Surrogate-model predictions

Compound, Symmetry, System, Functional, Result
rocksalt magnesium oxide, Fm-3m, "V_O-mediated Cl_O diffusion, q = +1", ML-estimated DFT-r2SCAN, migration barrier 4.81 eV
diamond-cubic Ge, Fd-3m, As on Ge's site next to Cl on Ge's site, ML-predicted DFT-HSE06, binding energy (positive if they attract) (As_Ge(+1) + Cl_Ge(0) → As_Ge–Cl_Ge(+1)) 1.07 eV